To the reader: each result here is what a machine-learned model estimates the named functional would give, not a calculation or measurement. Some random noise has been added.

According to estimated r2SCAN, the best-site segregation energy for As on the Si sublattice in the interfacial region of Yb (fcc)/SiGe(001) (remark: an idealized interface) equals -2.45 eV.
In this work, the segregation energy per dopant atom for the ZrGe/SiGe(110) interface with interstitial S (remark: an idealized interface) at the estimated r2SCAN level is -3.13 eV.
Entry for monolayer WS2 with N at a site normally held by S sitting right next to vanadium occupying one W site: estimated HSE06 neutral-pair binding energy = 1.2 eV.
Note on the Ni2Ga3 (relaxed from COD 7221118)/Si(110) heterointerface hosting interstitial Ta (remark: an idealized interface): segregation energy per dopant atom with estimated r2SCAN is -2.1 eV.
If you need the separation energy per unit area (after relaxation, impurity kept on the side that minimizes the energy) for Ga(010) bonded to Sr-ended cubic perovskite-type SrVO3(001) with B impurities at 1.4e15 cm⁻² in between (remark: not checked against measurements), estimated r2SCAN gives 1.35 J/m².
In the case of rock salt-type LiCl(001) coated with Pt(001), with 2.9 O atoms per square nanometre at the boundary (remark: not checked against measurements), the relaxed separation energy per unit area from estimated r2SCAN is 0.40 J/m2.
Evaluating the work of separation for Pb(001)/tugarinovite-type WO2(111) with a sheet density of 1.2e15 Mn atoms per cm² between film and substrate (remark: not checked against measurements) with estimated r2SCAN gives 1.92 J/m2.
The value we adopt for the estimated r2SCAN interfacial work of separation (both surfaces relaxed, impurity retained by the one that binds it more strongly) of the Sn(100)/wurtzite-type GaN(10-10) interface with F at a coverage of 0.92 ML (remark: not checked against measurements) is about 1.24 J/m2.
We consider one Hf atom in an interstitial position trapped by a cluster of four Sb substituted next to a vacancy in silicon, for which the estimated HSE06 incremental binding energy (separate cluster and interstitial minus the combined complex, all neutral) is about 1.45 eV.
What does estimated r2SCAN give for the interfacial segregation energy of a single Mg atom replacing Si at the buried interface of ScRh3-covered Si(001) (remark: an idealized interface)? -3.4 eV.
When the Ga_Zn substitutional defect immediately neighbouring the Cl_i defect in wurtzite ZnO is treated with estimated HSE06, the neutral-state binding energy is 2.45 eV.
Note on the 1NN complex of Ta at an interstitial site with an interstitial Ru atom in Al2O3 (C2/m): association energy (energy released on pairing, with all species neutral) with estimated HSE06 is about 2.2 eV.
The short answer is that the estimated HSE06 neutral complex binding energy for Hf0.5Zr0.5O2 in hafnia's polar orthorhombic form, with Hf and Zr in alternate (001) planes with one Sb atom in place of a host Hf atom sitting right next to a vacant Zr site is about 4.0 eV.
